{"compound": "a-AlOxNy (N/(N+O) = 0.48)", "method": "ML-r2SCAN with HSE06's shift", "remark": "a learned potential made the glass; this method failed a lab check", "predicted optical band gap Eg from the Tauc plot [eV]": 4.15}
{"compound": "a-Se45Ge41Te14", "method": "ML-r2SCAN with HSE06's shift", "remark": "a learned potential made the glass; this method failed a lab check", "predicted optical band gap Eg from the Tauc plot [eV]": 0.93}
{"compound": "amorphous TiO2/Al2O3-doped GeO2 (13 mol% TiO2 and 8.7 mol% Al2O3)", "method": "ML-r2SCAN with HSE06's shift", "remark": "a learned potential made the glass; this method failed a lab check", "predicted optical band gap Eg from the Tauc plot [eV]": 4.77}
{"compound": "a-CaO-TeO2 (28 mol% TeO2, balance CaO)", "method": "ML-r2SCAN with HSE06's shift", "remark": "a learned potential made the glass; this method failed a lab check", "predicted optical band gap Eg from the Tauc plot [eV]": 3.86}
{"compound": "a-SrOxNy (N/(N+O) = 0.49)", "method": "ML-r2SCAN with HSE06's shift", "remark": "a learned potential made the glass; this method failed a lab check", "predicted optical band gap Eg from the Tauc plot [eV]": 2.17}
{"compound": "a-As35Te24Sb21Se20", "method": "ML-r2SCAN with HSE06's shift", "remark": "a learned potential made the glass; this method failed a lab check", "predicted optical band gap Eg from the Tauc plot [eV]": 0.83}
{"compound": "amorphous Y71La29 oxide", "method": "ML-r2SCAN with HSE06's shift", "remark": "a learned potential made the glass; this method failed a lab check", "predicted optical band gap Eg from the Tauc plot [eV]": 5.13}
{"compound": "a-Te59Ge25Se16", "method": "ML-r2SCAN with HSE06's shift", "remark": "a learned potential made the glass; this method failed a lab check", "predicted optical band gap Eg from the Tauc plot [eV]": 0.72}
{"compound": "amorphous La2O3-doped HfO2 (3.1 mol% La2O3)", "method": "ML-r2SCAN with HSE06's shift", "remark": "a learned potential made the glass; this method failed a lab check", "predicted optical band gap Eg from the Tauc plot [eV]": 5.49}
{"compound": "a-Ga2O3-In2O3-Al2O3-SnO2 (25 mol% Ga2O3, 21.7 mol% In2O3 and 20 mol% Al2O3, balance SnO2)", "method": "ML-r2SCAN with HSE06's shift", "remark": "a learned potential made the glass; this method failed a lab check", "predicted optical band gap Eg from the Tauc plot [eV]": 2.87}
{"compound": "a-Ge70S26In4", "method": "ML-r2SCAN with HSE06's shift", "remark": "a learned potential made the glass; this method failed a lab check", "predicted optical band gap Eg from the Tauc plot [eV]": 0.46}
{"compound": "a-Se62Sb27Co11", "method": "ML-r2SCAN with HSE06's shift", "remark": "a learned potential made the glass; this method failed a lab check", "predicted optical band gap Eg from the Tauc plot [eV]": 1.34}